ML estimates for real and hypothetical materials (not first-principles results):

We ran ML-r2SCAN on In and Pd on each other's sites in ZrPdIn4 (space group Cmcm) (charge: 0) and found that its formation energy of a pair of neighbouring anti-site defects is 1.2 eV. We ran ML-r2SCAN on Ge and Nb on each other's sites in Nb2Ga2GeSi (space group Pm) (charge: 0) and found that its formation energy of a pair of neighbouring anti-site defects is 3.2 eV. We ran ML-r2SCAN on the palladium–titanium anti-site defect pair in Ti₂Pd (space group I4/mmm, no. 139) (charge: 0) and found that its formation energy of a pair of neighbouring anti-site defects is 1.5 eV. We ran ML-r2SCAN on the silicon–beryllium anti-site defect pair in NbBeSi (space group P6₃/mmc, no. 194) (charge: 0) and found that its formation energy of a pair of neighbouring anti-site defects is 1.3 eV. We ran ML-r2SCAN+rVV10 on In and Cu on each other's sites in In9Cu7Hg8Te25 (space group C2221) (charge: 0) and found that its formation energy of a pair of neighbouring anti-site defects is 0.2 eV. When the cobalt–nickel anti-site defect pair in Ni₂CoS₄ (space group Fd3̄m, no. 227) (charge: 0) is calculated with ML-r2SCAN, the formation energy of a pair of neighbouring anti-site defects is 0.2 eV. We ran ML-r2SCAN on Rh and Ru on each other's sites in Ba2RuRh3Si4 (space group P-4m2) (charge: 0) and found that its formation energy of a pair of neighbouring anti-site defects is 0.0 eV. We ran ML-r2SCAN on the platinum–mercury anti-site defect pair in Pt₃HgCd₂ (space group P4/nmm, no. 129) (charge: 0) and found that its formation energy of a pair of neighbouring anti-site defects is 0.7 eV. When the nitrogen–gallium anti-site defect pair in GaN (space group F4̄3m, no. 216) (charge: 0) is calculated with ML-r2SCAN, the formation energy of a pair of neighbouring anti-site defects is 13.1 eV. When the aluminum–scandium anti-site defect pair in Sc₂Al₄O₉ (space group Pbam, no. 55) (charge: 0) is calculated with ML-r2SCAN, the formation energy of a pair of neighbouring anti-site defects is 1.2 eV. When Al and Si on each other's sites in Ca4Al2Si2O11 (space group C2) (charge: 0) is calculated with ML-r2SCAN, the formation energy of a pair of neighbouring anti-site defects is 1.5 eV. We ran ML-r2SCAN+U on In and V on each other's sites in In2VO5 (space group P1) (charge: 0) and found that its formation energy of a pair of neighbouring anti-site defects is 0.7 eV. When the cadmium–magnesium anti-site defect pair in ordered Mg₀.₂₅Cd₀.₇₅Te (space group P4̄m2, no. 115) (charge: 0) is calculated with ML-r2SCAN+rVV10, the formation energy of a pair of neighbouring anti-site defects is 0.0 eV. We ran ML-r2SCAN+rVV10 on O and Ti on each other's sites in TlScTi7O16 (space group P1) (charge: 0) and found that its formation energy of a pair of neighbouring anti-site defects is 7.0 eV. We ran ML-r2SCAN on the magnesium–thorium anti-site defect pair in Th₄MgPd₅ (space group P4/mmm, no. 123) (charge: 0) and found that its formation energy of a pair of neighbouring anti-site defects is 0.3 eV. When the cobalt–palladium anti-site defect pair in Mg₂Pd₄CoZn₃ (space group P4̄m2, no. 115) (charge: 0) is calculated with ML-r2SCAN, the formation energy of a pair of neighbouring anti-site defects is 0.0 eV. We ran ML-r2SCAN on V and Mg on each other's sites in MgV2O6 (space group C2/m) (charge: 0) and found that its formation energy of a pair of neighbouring anti-site defects is 2.7 eV. When the indium–tin anti-site defect pair in Sn₃InC (space group Pm3̄m, no. 221) (charge: 0) is calculated with ML-r2SCAN, the formation energy of a pair of neighbouring anti-site defects is 0.2 eV. We ran ML-r2SCAN on the arsenic–yttrium anti-site defect pair in YFe₄As₂ (space group P4₂/mnm, no. 136) (charge: 0) and found that its formation energy of a pair of neighbouring anti-site defects is 3.7 eV. We ran ML-r2SCAN on Ca and Sm on each other's sites in CaSm2O4 (space group Pnma) (charge: 0) and found that its formation energy of a pair of neighbouring anti-site defects is 0.5 eV. We ran ML-r2SCAN on the cobalt–lanthanum anti-site defect pair in La₆Co₂C (space group P2₁/c, no. 14) (charge: 0) and found that its formation energy of a pair of neighbouring anti-site defects is 3.4 eV. When P and Zr on each other's sites in ZrV6P4 (space group P-6m2) (charge: 0) is calculated with ML-r2SCAN, the formation energy of a pair of neighbouring anti-site defects is 4.3 eV. When the iron–gallium anti-site defect pair in Rh₂FeGa (space group C2/m, no. 12) (charge: 0) is calculated with ML-r2SCAN, the formation energy of a pair of neighbouring anti-site defects is 0.3 eV. We ran ML-r2SCAN on the barium–scandium anti-site defect pair in Ba₂Sc₂O₅ (space group Ima2, no. 46) (charge: 0) and found that its formation energy of a pair of neighbouring anti-site defects is 2.7 eV. When the nickel–vanadium anti-site defect pair in VNi₂ (space group I4/mmm, no. 139) (charge: 0) is calculated with ML-r2SCAN, the formation energy of a pair of neighbouring anti-site defects is 1.3 eV. When the rhodium–tungsten anti-site defect pair in WRh₇ (space group P6̄m2, no. 187) (charge: 0) is calculated with ML-r2SCAN, the formation energy of a pair of neighbouring anti-site defects is 0.0 eV. We ran ML-r2SCAN on the indium–potassium anti-site defect pair in KIn₃F₁₀ (space group I4₁/amd, no. 141) (charge: 0) and found that its formation energy of a pair of neighbouring anti-site defects is 3.0 eV. We ran ML-r2SCAN+U on V and P on each other's sites in VP4O12 (space group Pbcn) (charge: 0) and found that its formation energy of a pair of neighbouring anti-site defects is 1.3 eV. We ran ML-r2SCAN on Cu and In on each other's sites in HfCuIn (space group P-62m) (charge: 0) and found that its formation energy of a pair of neighbouring anti-site defects is 1.1 eV. We ran ML-r2SCAN+rVV10 on the indium–germanium anti-site defect pair in ZnIn₂GeAs₄ (space group I4̄2m, no. 121) (charge: 0) and found that its formation energy of a pair of neighbouring anti-site defects is 0.2 eV. We ran ML-r2SCAN on the gallium–palladium anti-site defect pair in Sr₃PdGa₁₀O₂₀ (space group C2/m, no. 12) (charge: 0) and found that its formation energy of a pair of neighbouring anti-site defects is 0.4 eV. When the titanium–boron anti-site defect pair in Ti₆AlSiB₁₀ (space group Cmcm, no. 63) (charge: 0) is calculated with ML-r2SCAN, the formation energy of a pair of neighbouring anti-site defects is 5.5 eV.